Surrogate-model predictions

Rb2PtS2(013) grown on AlP(110) by ML-predicted r2SCAN+rVV10 => work of interfacial separation 0.67 J/m^2
NiSi(001) grown on CdP2(010) by ML-predicted r2SCAN+rVV10 (remark: this method failed a lab check: work of separation) => work of interfacial separation 1.43 J/m^2
F-43m CdTe(111)A on P4/nmm LaCuOS(101) by ML-predicted r2SCAN+rVV10 => work of interfacial separation 0.68 J/m^2
In(110) grown on hexagonal Co(10-10) by ML-predicted r2SCAN+rVV10 => work of interfacial separation 2.43 J/m^2
AuSn4(010) grown on LaZn(111) by ML-predicted r2SCAN+rVV10 => work of interfacial separation 2.28 J/m^2
V2AlC(0001) grown on Si2N2O(100) by ML-predicted r2SCAN+rVV10 (remark: this method failed a lab check: work of separation) => work of interfacial separation 3.91 J/m^2
SrAg5(0001) grown on ScAl3C3(0001) by ML-predicted r2SCAN+rVV10 (remark: this method failed a lab check: work of separation) => work of interfacial separation 1.49 J/m^2
Mo(110) grown on YTaO4(001) by ML-predicted r2SCAN+rVV10 (remark: this method failed a lab check: work of separation) => work of interfacial separation 1.83 J/m^2
TaO2(100) grown on monoclinic HfZrO4(10-2) [ferroelectric hafnia (210)] by ML-predicted r2SCAN+rVV10 (remark: this method failed a lab check: work of separation) => work of interfacial separation 2.13 J/m^2
PdCoO2(0001) grown on NdHg(100) by ML-predicted r2SCAN+rVV10 => work of interfacial separation 5.14 J/m^2
cubic La(100) grown on AlTi4N3(0001) by ML-predicted r2SCAN+rVV10 => work of interfacial separation 2.64 J/m^2
I4/mmm In(110) on Fm-3m ZrB12(100) by ML-predicted r2SCAN+rVV10 => work of interfacial separation 2.04 J/m^2